Estimates for ideal, clean interfaces

We ran ML-predicted r²SCAN+rVV10 on Pm-3m YbHg(111) on Fm-3m Mg2Si(110) (remark: this method failed a lab check: work of separation) and found that its work of separation per unit area is 1.62 J m⁻².